Machine-learning estimates for real and hypothetical materials (not simulated directly):

Within ML-r2SCAN, Mo5In4Nb7O24 (Pm) is found to have an ε″ (interband, 2 eV) of 3.14.
Within ML-r2SCAN, Sr5TiN4F2 (Amm2) is found to have a band gap Eg neglecting spin-orbit coupling (r2SCAN) of 1.65 eV.
melt-quenched amorphous Y0.88Al0.12OxNy (N/(N+O) = 0.2) was studied in ML-r2SCAN with HSE06's shift (remark: a learned potential made the glass; this method failed a lab check), where its refractive index at 633 nm equals 2.105.
Within ML-r2SCAN+rVV10, the Sr5P3H(10-11) surface (P6_3/mcm) is found to have an estimated surface electronic gap of 0.79 eV.